Estimated by a model fitted to DFT

wurtzite AlN, complex formed by P incorporated on the N sublattice and Na incorporated on the Al sublattice by ML-hybrid DFT (HSE06) → pairing energy ((Na_Al–P_N)³⁺ formed from Na_Al⁺ + P_N²⁺, isolated defects minus complex) 4.47 eV
monoclinic HfO2 in P21/c, Na on Hf's site next to a vacancy of Hf by ML-hybrid DFT (HSE06) → pairing energy (Fermi level at the host's own trapped hole's level, isolated defects minus complex) 0.29 eV
3C-SiC, complex formed by Pt incorporated on the C sublattice and Be incorporated on the Si sublattice by surrogate hybrid DFT (HSE06) → pairing energy (neutral pair from neutral constituents, isolated defects minus complex) 4.46 eV
tetragonal SrTiO3 in I4/mcm, La on Sr's site next to interstitial Cl by ML-estimated hybrid DFT (HSE06) → pairing energy ((La_Sr–Cl_i)²⁺ formed from La_Sr⁺ + Cl_i⁺, isolated defects minus complex) -0.06 eV
rutile GeO2 in P4_2/mnm, #136, complex formed by N at an interstitial site and Sn incorporated on the Ge sublattice by ML-estimated hybrid DFT (HSE06) → pairing energy (neutral pair from neutral constituents, isolated defects minus complex) -0.06 eV
diamond cubic Si, complex formed by a substitutional Se impurity and a substitutional Sb impurity by surrogate hybrid DFT (HSE06) → pairing energy (neutral pair from neutral constituents, isolated defects minus complex) 0.78 eV
rutile SnO2 in P42/mnm, In on Sn's site next to Zr on Sn's site by estimated hybrid DFT (HSE06) → pairing energy (neutral pair from neutral constituents, isolated defects minus complex) 0.36 eV
fluorite CaF2, complex formed by Sn incorporated on the Ca sublattice and Na incorporated on the Ca sublattice by estimated hybrid DFT (HSE06) → pairing energy (Fermi level in the middle of the gap, isolated defects minus complex) 0.95 eV
ZnGaInO4 in P2/m, #10, complex formed by a vacancy on the Ga sublattice and Fe incorporated on the In sublattice, an ordered alloy by ML-estimated hybrid DFT (HSE06) → pairing energy (neutral pair from neutral constituents, isolated defects minus complex) 0.16 eV
2H-WSe2 in P63/mmc, O on Se's site next to interstitial Co by surrogate hybrid DFT (HSE06) → pairing energy (Fermi level in the middle of the gap, isolated defects minus complex) 0.08 eV
rhombohedral LaAlO3 in R-3c, Sc on La's site next to interstitial Cr by ML-estimated hybrid DFT (HSE06) → pairing energy ((Sc_La–Cr_i)⁻ formed from Sc_La⁰ + Cr_i⁻, isolated defects minus complex) 0.69 eV
zinc blende AlAs in F-43m, #216, complex formed by La incorporated on the Al sublattice and In incorporated on the Al sublattice by estimated hybrid DFT (HSE06) → pairing energy (Fermi level in the middle of the gap, isolated defects minus complex) -0.03 eV
beta-Si3N4, complex formed by H at an interstitial site and Cd incorporated on the Si sublattice by ML-predicted hybrid DFT (HSE06) → pairing energy (neutral pair from neutral constituents, isolated defects minus complex) 4.54 eV
alpha-Al2O3 in R-3c, #167, complex formed by In incorporated on the Al sublattice and Fe incorporated on the Al sublattice by ML-hybrid DFT (HSE06) → pairing energy (Fermi level at the valence band maximum, isolated defects minus complex) -0.14 eV
c-BAs, complex formed by Sc incorporated on the B sublattice and As on the B site by ML-hybrid DFT (HSE06) → pairing energy ((As_B–Sc_B)²⁺ formed from As_B²⁺ + Sc_B⁰, isolated defects minus complex) 0.07 eV
m-ZrO2, complex formed by Se incorporated on the O sublattice and Ge incorporated on the Zr sublattice by surrogate hybrid DFT (HSE06) → pairing energy ((Ge_Zr–Se_O)²⁺ formed from Ge_Zr⁰ + Se_O²⁺, isolated defects minus complex) 1.31 eV
wurtzite GaN in P6_3mc, #186, complex formed by vanadium at an interstitial site and Cl incorporated on the N sublattice by ML-predicted hybrid DFT (HSE06) → pairing energy (neutral pair from neutral constituents, isolated defects minus complex) 0.66 eV
diamond-cubic Ge in Fd-3m, N on Ge's site next to interstitial Ni by ML-hybrid DFT (HSE06) → pairing energy ((N_Ge–Ni_i)⁺ formed from N_Ge⁺ + Ni_i⁰, isolated defects minus complex) 0.4 eV
bixbyite In2O3 in Ia-3, #206, complex formed by Ga incorporated on the O sublattice and Ba incorporated on the In sublattice by ML-predicted hybrid DFT (HSE06) → pairing energy ((Ba_In–Ga_O)⁰ formed from Ba_In⁻ + Ga_O⁺, isolated defects minus complex) 1.12 eV
wurtzite ZnO in P6_3mc, #186, complex formed by Y incorporated on the Zn sublattice and Ti incorporated on the Zn sublattice by ML-predicted hybrid DFT (HSE06) → pairing energy ((Ti_Zn–Y_Zn)²⁺ formed from Ti_Zn⁺ + Y_Zn⁺, isolated defects minus complex) -0.41 eV
ZrHfO4 in Pc, #7, complex formed by Li at an interstitial site and Y incorporated on the Hf sublattice, an ordered alloy by ML-estimated hybrid DFT (HSE06) → pairing energy ((Y_Hf–Li_i)⁺ formed from Y_Hf⁰ + Li_i⁺, isolated defects minus complex) 0.09 eV
zircon (ZrSiO4), complex formed by Fe incorporated on the Si sublattice and Ca incorporated on the Zr sublattice by surrogate hybrid DFT (HSE06) → pairing energy ((Ca_Zr–Fe_Si)⁺ formed from Ca_Zr⁰ + Fe_Si⁺, isolated defects minus complex) 0.58 eV
A-type La2O3, complex formed by Sc incorporated on the La sublattice and Ge incorporated on the La sublattice by estimated hybrid DFT (HSE06) → pairing energy (Fermi level at the conduction band minimum, isolated defects minus complex) -0.06 eV
zinc blende ZnSe in F-43m, #216, complex formed by O at an interstitial site and B incorporated on the Zn sublattice by surrogate hybrid DFT (HSE06) → pairing energy (Fermi level at the conduction band minimum, isolated defects minus complex) 0.5 eV